Estimates, from a fitted model

# ML-estimated melting point [kelvin]; ML-estimated enthalpy of formation ΔH_f [eV atom⁻¹]; ML-estimated rigidity [GPa]; ML-estimated atomic volume [Å³ per atom]; ML-estimated compression modulus [GPa]
Cd$_{0.26}$Sr$_{0.74}$F$_2$ (space group Fm$\bar{3}$m) | 1500 -3.7 34.3 15.24 75
LuZn$_2$ | 1300 -0.42 43.6 19.09 77
Rh17Sr2 (space group R-3m) | 2000 -0.06 97 15.69 190
YbRh | 1700 -0.73 36.4 18.66 120
CaAl$_2$H$_8$ | 680 -0.22 22.7 11.05 30
PrFe$_2$ | 1300 -0.01 29.7 17.70 80
Ru$_7$Si$_3$ | 2000 -0.37 105 13.11 260
RbCu$_2$ | 750 0.14 11.2 25.2 29
Pb0.24Cd0.76F2 | 1200 -2.4 29.7 13.94 90
LaPd$_2$ | 1600 -0.8 35.0 19.66 110
TcLiO4 | 720 -1.7 16.2 13.33 28
Ga$_3$Co$_7$ | 1300 -0.21 65 11.75 170
Nd6TaNbSe8 | 1900 -1.8 35.7 24.9 76
NaLiO | 1300 -1.7 41.5 11.00 62
DyBe$_3$Si$_3$P$_7$ | 1700 -0.56 57 17.37 90
LuCd | 1500 -0.37 32.6 24.1 68
SrCdSiSe$_4$ | 1300 -1.1 18.8 26.9 39
Ba$_3$Ga$_4$O$_9$ (space group P$\bar{1}$) | 1800 -2.6 30.4 16.20 76
AuI$_3$ | 500 -0.06 6.9 37.5 13
BeRh$_2$O$_4$ | 2000 -1.5 84 9.79 220
MnCd2Ge2 | 890 -0.03 37.5 19.26 73
La$_5$BrO$_7$ | 2400 -3.7 44.5 18.28 100
Sc$_3$Ir$_5$ | 2300 -0.74 87 16.19 220
Ca$_3$MoO$_6$ | 2300 -2.9 60 12.91 120
K3CeF6 | 1200 -3.5 16.6 19.41 35
Na$_2$ZnSiS$_4$ | 1100 -1.2 16.3 21.3 36
CaNb$_2$N$_4$ | 2000 -1.2 110 11.96 180
MgAl$_2$ | 980 -0.04 27.6 18.66 62
Na$_3$BiSe$_3$ | 970 -0.9 13.4 26.0 24
FeIr$_3$ | 2100 -0.07 166 13.65 290
OTe | 920 -0.8 24.0 18.92 34
Rb$_2$SeBr$_6$ (space group Fm$\bar{3}$m) | 890 -1.0 7.8 32.3 16